# Predictions of a model fitted to DFT (not calculations)

According to ML-HSE, YAlB2O6 [I4/mmm] has an ion-clamped dielectric constant of 3.12.
At the ML-DD-RSH-CAM level, V_{P} in ZnGeAsP [I2_12_12_1, No. 24] (remark: further charges may be stable) shows a (0/+1) defect level above the top of the valence band of 0.41 eV.
At the ML-r²SCAN+rVV10 level, a-AsSbTeS (atomic ratio As:Sb:Te:S = 28:43:9:20) (remark: a learned potential made the glass) shows a gravimetric density of 5.21 g/cm³.
According to ML-HSE, Sr6PdO8 [Fm-3m, No. 225] has an ion-clamped dielectric constant of 3.58.
According to ML-r²SCAN+rVV10, CuInTe2(103)/ZrH2(101) (remark: this method failed a lab check) has a work of separation per unit area of 1.24 J/m².
According to ML-r²SCAN+rVV10 with HSE06 band edges, the CuZn(110)–1L ZrNCl interface (remark: this method failed a lab check) has an electron barrier height of 0.26 eV.
At the ML-r²SCAN+rVV10 level, BL Zr2PS2 (remark: this method failed a lab check) shows a separation energy per unit area of 0.327 J/m².
At the ML-r²SCAN+rVV10 level, YNpI6 [C2, No. 5] shows an average electron effective mass of 6.4 m_0.